compound; symmetry; case; theory; remark; result
CuTi8N7; Pm; -; ML-r2SCAN; -; estimated band gap 0.00 eV
amorphous Hf20.1Mg13.5Y5O61.3; -; -; ML-r2SCAN; a learned potential made the glass; static dielectric constant 16.9
AlxGa1−xN (x = 0.9375)/InxGa1−xN (x = 0.1875) interface, (0001) orientation, at the in-plane lattice constant of GaN; -; -; ML-HSE06+SOC; this method failed a lab check; electron barrier from the first layer into the second -1.58 eV
Ba2PdO4; Cmcm; -; ML-r2SCAN; without LO-TO splitting; highest zone-center phonon 597 cm⁻¹
SrS (100) covered by SrMoO4 (001); -; -; ML-r2SCAN+rVV10; this method failed a lab check; work of separation 0.64 J/m²
WGa10O15Se2; Pm; -; ML-HSE06+D3; -; formation energy -1.81 eV per atom
ScZn on Ge(111); -; -; ML-r2SCAN; -; interface energy -0.52 J/m²
TiNi2Ga on 6H-SiC (0001); -; -; ML-r2SCAN; -; interface energy 1.73 J/m²
Mg3W; P21/m; -; ML-r2SCAN; -; bulk modulus 59 GPa
amorphous Sb22Se55S23; -; -; ML-r2SCAN with HSE06's shift; "a learned potential made the glass; this method failed a lab check"; estimated Tauc gap 1.33 eV
ZnCuAgSiTeS3; P1; neutral point defect V_Cu, Cu-rich; ML-r2SCAN; -; formation energy 0.43 eV
Ta2SrLiO6F; Imma; point defect W_Ta; ML-r2SCAN with HSE06 band edges; further charges may be stable; transition level above valence band (0/-1) 4.44 eV
niobium monoselenide; P63mc; -; ML-HSE06; -; estimated band gap 0.00 eV
amorphous NiZrSi (atomic ratio Ni:Zr:Si = 47:16:37); -; -; ML-r2SCAN; "a learned potential made the glass; the modulus is about 15% above a fully relaxed glass's"; Young's modulus 151 GPa
Be5Au on SiGe(110); -; -; ML-r2SCAN; -; interface energy 0.98 J/m²
Pm-3m BaSnO3(110) on F-43m SiGe(110), fit 2; -; -; ML-r2SCAN+rVV10; this method failed a lab check; work of separation 2.31 J/m²